These calculated values have been blurred a little, so none is exact

When substitutional La on the Hf sublattice next to La replacing a Hf atom in polar orthorhombic HfO2 is calculated with approximate HSE06 (remark: the host may rearrange around La_Hf–La_Hf(+2); the host may rearrange around La_Hf–La_Hf(+1)), the +2/+1 thermodynamic level (from VBM) is 0.82 eV.
We ran approximate HSE06 on Si on Hf's site next to interstitial O in HfZrO4 [Pc] (an ordered alloy) and found that its transition level for 0/-2 relative to the VBM is 2.38 eV.
When the As_Si-V_C complex in 4H-SiC [P63mc] is calculated with approximate HSE06 (remark: at or just beyond a band edge in HSE06), the -1/-2 level, VBM-referenced is 3.51 eV.